Machine-learning estimates for materials that may not exist (not simulated directly)

Crystal	Space group	Functional	Electrical resistivity at 300 K [micro-ohm cm]
Ca1 Mg1 Pd1 Si4 Zn1	No. 5	ML-r²SCAN	37
Ga5 Ru1 Zr1	No. 123	ML-r²SCAN	20
Ta5Co14Mo2Os5Pt2	Pmmm	ML-r²SCAN	43
Au4 Lu1	No. 87	ML-PBEsol with spin–orbit coupling	11
C1 Li1 N2 Na2	No. 129	ML-GGA-PBEsol	21
As2 Na1 Te4	No. 10	ML-GGA-PBEsol	75
La1 Nb2 Ni9	No. 2	ML-PBEsol with spin–orbit coupling	59
O1 Si5 Ti6	No. 12	ML-r²SCAN	45
Mg4Zr3	I4/mmm	ML-PBEsol with spin–orbit coupling	33
Al2 Ga1 N1	No. 194	ML-r²SCAN	15
L10-ordered FeAu	-	ML-GGA-PBEsol	6
ZrCuGe	Pnma	ML-r²SCAN	34
B4 C7 Ho2 Ni6 Sc4	No. 139	ML-r²SCAN	33
TiTaMn4	F-43m	ML-r²SCAN	64
C1 Ni6 Zr10	No. 162	ML-r²SCAN	174
Ge8 Hg6 O3 Sr6	No. 60	ML-r²SCAN	73